Machine-learning estimates for possibly hypothetical materials (not first-principles results)

Q: What does ML-r²SCAN+rVV10 give for bcc Nb(110)/tetragonal AgYTe2(100) (remark: this method failed a lab check)?
A: The interface separation energy is 1.96 J m-2.